Machine-learning estimates, not calculations

Formula & Method & Remark & Work of separation [J/m²] \\
\hline
P42/nmc Nb4O5(100) on I-42d AgAlTe2(101) & surrogate r2SCAN+rVV10 & this method failed a lab check: work of separation & 1.69 \\
NdSe(100)/ZnAl$_2$O$_4$(100) interface & surrogate r2SCAN+rVV10 & this method failed a lab check: work of separation & 2.51 \\
Fd-3m Bi2Ru2O7(110) on Fm-3m K2SnCl6(110) & surrogate r2SCAN+rVV10 & this method failed a lab check: work of separation & 0.74 \\
InGaSb$_2$(100) [zincblende (110)]/OsAl$_2$(001) interface & surrogate r2SCAN+rVV10 & - & 1.28 \\